compound, symmetry, case, functional, remark, result
NaZn2(BO3)Cl2, R32, -, ML-HSE06, -, electronic permittivity 2.34
Y8Pu12Te35, "P2, monoclinic", -, ML-r²SCAN, -, bulk modulus 44.2 GPa
Ba3ScAlGe4, "P4/nmm, tetragonal", -, ML-r²SCAN, -, bulk modulus 41.6 GPa
Na2MnTeO6, C2, -, ML-r2SCAN+U, -, hole mass 11.4 m_e
Ti11V2Sb5Ru2, Cmmm, -, ML-r²SCAN, -, shear modulus 60 GPa
TaV4S4, I4/m, (110) surface, ML-RPBE, -, adsorption energy of C by RPBE 3.03 eV
Fr3Ag8Te6I11, "C2/c, monoclinic", -, ML-r2SCAN+rVV10, -, formation energy -0.51 eV per atom
"ZnTe/AlP0.8125Sb0.1875 heterojunction, strained to GaSb (001)", -, -, ML-HSE06 + SOC, this method failed a lab check, electron barrier from the first layer into the second -0.96 eV
glassy GeSbTeSe (atomic ratio Ge:Sb:Te:Se = 23:36:29:12), -, -, ML-r2SCAN+rVV10, a learned potential made the glass, Young's modulus 27.3 GPa
In2TeS2, "Immm, orthorhombic", -, ML-r2SCAN and r2SCAN+rVV10, -, static dielectric constant 17.6
Li48YMn3Cd24, R-3, (11-20) surface, ML-RPBE, -, adsorption energy of OH by RPBE -1.95 eV
glassy Si17.7Al8.7Zr4.5Ti3.8O65.2, -, -, ML-r2SCAN+rVV10, a learned potential made the glass, density 2.92 g/cm³
Re3Sr on amorphous Al2O3 with 4.5 O/nm² between them, -, -, ML-r²SCAN, a learned potential made the glass; this method failed a lab check, effective work function 3.30 eV
MgAl4GeAs6, "P-421m, tetragonal", (201) facet, ML-r²SCAN, -, ionization potential 5.37 eV
orthorhombic Sr3As4(010)/layered hexagonal MgMoN2(0001), -, -, ML-r2SCAN+rVV10, this method failed a lab check, work of separation 1.61 J/m²
MgAl2Te3I, "P1, triclinic", -, ML-HSE06, -, estimated band gap 2.67 eV
ZrSi2N4, I-4, "neutral N vacancy, N-rich", ML-r²SCAN, -, formation energy 4.22 eV
AlTaO4, P2/c, -, ML-r²SCAN, -, mean lattice thermal conductivity with one isotope of each element at 300 K by the Boltzmann equation in r2SCAN 11.6 W/(m K)
G-phase MnAl12, -, "paired Al-on-Mn and Mn-on-Al antisites, charge: 0", ML-r²SCAN, -, energy to exchange two nearby atoms 1.71 eV
cotunnite-type barium hydride, -, "(001) facet, from the bulk band edges", ML-r²SCAN, -, ionization potential 4.21 eV
Ra2SiS4, Pnma, -, ML-r²SCAN, -, electronic permittivity by r2SCAN 4.61
P63/mmc Ta2AlC(0001) on Fm-3m CsI(100), -, -, ML-r2SCAN+rVV10 with HSE06 band edges, this method failed a lab check, electron barrier 1.21 eV
Mg2Cd3SeS4, "I-4m2, tetragonal", "Se vacancy defect, optimal growth conditions for forming the defect", ML-r2SCAN+rVV10 with HSE06 band edges, further charges may be stable, formation energy with Fermi level in mid gap 1.42 eV
KLiMgTe2, "P3m1, trigonal", "(11-20) facet, from the bulk band edges", ML-HSE06, -, ionization potential 5.19 eV